CePuTh3Ti3N12 (P1) by ML-DFT-r2SCAN => formation energy -1.63 eV per atom